At the ML-r2SCAN level, cubic sodium magnesium rhodium hydride (NaMgRhH6) in P-43m, cubic shows a me* of 0.52 m_e.

At the ML-HSE06 with spin–orbit coupling level, GaAs0.8125Sb0.1875/AlAs0.125Sb0.875 on In0.875Al0.125As(001) (remark: this method failed a lab check) shows a band offset CBM(second layer) − CBM(first layer) of 0.98 eV.

According to ML-r2SCAN+rVV10, amorphous 59.2SnO2-21.1Ga2O3-19.7In2O3 (mol%) (remark: a learned potential made the glass) has a mass density ρm of 6.37 g/cm3.

At the ML-r2SCAN with HSE06 band edges level, a V(Rb) center in orthorhombic RbOH in Pnma, orthorhombic (in the growth limit that most favours this defect) (remark: further charges may be stable) shows an E_form (EF at midgap) of 0.34 eV.

At the ML-evGW0 level, trigonal calcium cerium sulfide (Ca2Ce2S5) in P-3m1, trigonal shows a predicted band gap Eg of 2.12 eV.

According to ML-r2SCAN+rVV10, bilayer TiSe2 (remark: this method failed a lab check) has a W_sep of 0.329 J m⁻².

According to ML-PBEsol+U, Ca4O7 in P-1 has an εs of 11.1.

At the ML-r2SCAN level, the TaV2/CdSe(10-10) interface shows an interface energy per unit area of 0.24 J m⁻².

According to ML-r2SCAN+rVV10 with HSE06 band edges, the hexagonal CdSe(10-10)/hexagonal MoTe2(0001) heterointerface has a band offset VBM(film) − VBM(substrate) of -0.79 eV.

According to ML-r2SCAN, orthorhombic Ga2GeO4F2 in Pnma, orthorhombic has a predicted band gap Eg of 3.86 eV.

At the ML-r2SCAN level, the (010) face of orthorhombic iridium oxide (Ir2O3) in Pbcn, orthorhombic (from the bulk band edges) shows an ionization potential (IP) of 5.96 eV.

According to ML-r2SCAN, trigonal Hf3GeP2 in P-3m1, trigonal has a G of 79 GPa.